Machine-learning estimates, not calculations

Task: estimate the ML-estimated HSE06 result for Ca on the Sn sublattice and a single Sb atom replacing Sn side by side in rutile SnO2 (P42/mnm).
Answer: binding energy (positive if they attract) (Ca_Sn(-2) + Sb_Sn(+1) → Ca_Sn–Sb_Sn(-1)) 1.01 eV

Task: estimate the surrogate HSE06 result for Y on Al's site next to interstitial Cr in alpha-Al2O3 (R-3c) (remark: shallow levels aren't counted).
Answer: ε(0/-1) referenced to the valence band edge 7.26 eV

Q: What does ML-predicted HSE06 give for N on the O site beside a F_O substitution in Cu2O (Pn-3m)?
A: The binding energy (positive if they attract) (between neutral defects) is 0.81 eV.

Task: estimate the ML-HSE06 result for Re occupying one Ga site and a single F atom replacing O side by side in β-Ga2O3 (C2/m).
Answer: charge-conserving binding energy for F_O(+1) + Re_Ga(+2) → F_O–Re_Ga(+3) -1 eV

Q: What does surrogate HSE06 give for one Fe atom in place of a host B atom directly beside the Ge_B substitutional defect in zinc-blende BAs?
A: The binding energy (positive if they attract) (Fe_B(+1) + Ge_B(+1) → Fe_B–Ge_B(+2)) is -0.28 eV.

Q: What does estimated HSE06 give for a nearest-neighbor pair of a Sn_Ga substitution and substitutional phosphorus on the nitrogen sublattice in wurtzite GaN?
A: The neutral binding energy is -0.06 eV.

Q: What does ML-predicted HSE06 give for a complex of substitutional Na on the Ce sublattice and an extra, interstitial O atom in ceria (CeO2) (remark: shallow levels aren't counted)?
A: The transition level above valence band (-3/-5) is 2.89 eV.

Q: What does surrogate r2SCAN give for interstitial Fe atoms [+3] in tetragonal ZrO2?
A: The migration barrier is 2.33 eV.

Q: What does estimated HSE06 give for a complex of B substituting for Ge and the P-on-Si substitution at nearest-neighbour separation in SiGe, ordered as zinc blende (the real alloy is random)?
A: The E_B (neutral) is 1.33 eV.

Task: estimate the surrogate HSE06 result for a nearest-neighbor pair of Sr replacing a Si atom and a Ga_N substitution in β-Si3N4.
Answer: binding energy (positive if they attract) (Fermi level at mid-gap) 1.77 eV

Q: What does ML-HSE06 give for fluorine in place of one oxygen atom paired with substitutional tin on the lanthanum sublattice in hexagonal La2O3 (remark: shallow levels aren't counted)?
A: The 0/-2 level relative to the VBM is 4.66 eV.

Task: estimate the ML-predicted HSE06 result for a nearest-neighbor pair of a Ti_Ga substitution and substitutional In on the Ga sublattice in zinc-blende GaAs.
Answer: reaction energy gain for In_Ga(0) + Ti_Ga(0) → In_Ga–Ti_Ga(0) 0.02 eV

Q: What does estimated HSE06 give for the Ga_P-N_i complex in zinc-blende InP (remark: shallow levels aren't counted)?
A: The 0/-1 ionization level above the VBM is 0.82 eV.

Task: estimate the ML-predicted HSE06 result for a Lu atom occupying a Hf site beside La at a Hf site in HfO2 (Pca21) (remark: shallow levels aren't counted).
Answer: E(0/-2) − E_VBM 1.09 eV

Task: estimate the ML-HSE06 result for a H interstitial beside In replacing a Si atom in hafnon, HfSiO4 (remark: shallow levels aren't counted).
Answer: thermodynamic charge transition level (0/-2) from the valence band 5.12 eV

Task: estimate the ML-HSE06 result for the nearest-neighbour configuration of Mn at an interstitial site and the Zn-on-Ge substitution in alpha-Ge.
Answer: charge-neutral pair binding energy 2.32 eV

Q: What does ML-HSE06 give for the B_N-Zr_B pair in h-BN (P63/mmc)?
A: The binding energy of the neutral pair is 2.6 eV.

Task: estimate the surrogate HSE06 result for the Si_Al-Ni_i complex in wurtzite AlN (remark: shallow levels aren't counted).
Answer: +1/0 level relative to the VBM 4.75 eV

Q: What does ML-predicted r2SCAN give for the As interstitial in charge state 0 in C (Fd-3m) (diamond-cubic)?
A: The kinetic barrier to long-range diffusion is 4.21 eV.

Task: estimate the estimated HSE06 result for interstitial copper next to a potassium interstitial in anatase TiO2.
Answer: binding energy associated with Cu_i(+2) + K_i(+1) → Cu_i–K_i(+3) -0.15 eV

Q: What does ML-HSE06 give for the B_Sc-Hf_Sc complex in bixbyite Sc2O3 (remark: shallow levels aren't counted)?
A: The +2/+1 level relative to the VBM is 0.46 eV.

Task: estimate the ML-estimated HSE06 result for substitutional Mo on the Al sublattice diffusing with a Al vacancy in the 0 charge state in AlAs (zinc-blende).
Answer: migration barrier 2.12 eV

Q: What does estimated HSE06 give for the 1NN complex of a single O interstitial with substitutional Ba on the Si site in sinoite (Si2N2O)?
A: The binding energy of the pair in charge state -4 is -1 eV.

Task: estimate the ML-r2SCAN result for the 0 state of the Mo interstitial in WS2 (bulk 2H).
Answer: diffusion barrier 1.25 eV